Estimates from a network trained on simulations for materials that may not exist (not simulated directly):

At the ML-r²SCAN+U and HSE06 level, Al2SmVO6 (P42/mcm) shows an optical birefringence of 0.03.
At the ML-HSE06 level, Sr$_3$Ga$_2$ZrO$_8$ (P$\bar{3}$m1, No. 164) shows an optical birefringence of 0.07.
At the ML-HSE06 level, Zr$_3$Sn$_7$O$_{15}$ (P4mm, No. 99) shows an optical birefringence of 0.07.
According to ML-r²SCAN+U, LaNdYGaO$_6$ (R$\bar{3}$m, No. 166) has an optical birefringence of 0.06.
At the ML-HSE06 level, P2TeO7 (P-1) shows an optical birefringence of 0.14.
According to ML-HSE06, AsCa$_2$O$_7$ (P1, No. 1) has an optical birefringence of 0.12.
At the ML-HSE06 level, DyBiO$_3$ (P$\bar{1}$, No. 2) shows an optical birefringence of 0.09.
According to ML-HSE06, CsBrF$_2$ (P$\bar{6}$m2, No. 187) has an optical birefringence of 0.21.
According to ML-HSE06, ordered BeTe$_{0.75}$Se$_{0.25}$ (P$\bar{4}$m2, No. 115) has an optical birefringence of 0.01.
According to ML-HSE06, YSb$_3$Te$_6$ (P2$_1$/m, No. 11) has an optical birefringence of 0.72.
At the ML-HSE06 level, Ge4Se3S (Pm) shows an optical birefringence of 0.25.
According to ML-r2SCAN, C$_{10}$H$_{15}$N$_5$O$_2$ (P3$_2$21, No. 154) has an optical birefringence of 0.16.
According to ML-r²SCAN and HSE06, HgNiCr$_4$S$_8$ (F$\bar{4}$3m, No. 216) has an optical birefringence of 0.01.
At the ML-r2SCAN level, BiAu$_3$O$_6$ (Pca2$_1$, No. 29) shows an optical birefringence of 0.49.
At the ML-r2SCAN level, KAlF4 (Cmcm) shows an optical birefringence of 0.01.
At the ML-HSE06 level, Zn$_2$GeO$_3$ (R3c, No. 161) shows an optical birefringence of 0.05.